Estimates, from a fitted model

# ML-estimated band gap [eV]; ML-estimated incompressibility [GPa]; ML-estimated coefficient of thermal conductivity [W/(cm K)]
CaReH9 (P63/mmc), 3.80 29.2 0.027
WLa3Br3O6, 3.58 83 0.014
Li3Nd2B3S0.6O8.4, 4.90 93 0.019
Li1.98Na0.02O, 7.18 78 0.13
Ho2Te2O7, 3.69 88 0.018
CaRb2Ag12S8, 1.42 48.4 0.0029
NOSb, 2.59 27.8 0.059
La4N2Se3 (C2/c, #15), 1.89 65 0.022
Zn2TeMo0.95W0.05O7 (P21), 4.07 43.9 0.013
Sr2Fe2Se3O15, 2.58 58 0.023
Ta5Cd2Rb3O16, 3.82 113 0.017
Cs2P2S6, 3.03 10.1 0.010
Zn1.94GaSn3.06O7, 2.67 66 0.019
N12Ti0.3Hf0.7I20, 1.36 11.2 0.013
Fe3Cd5BrO9 (Cm, #8), 2.07 131 0.032
DyGa3S6, 2.77 54 0.012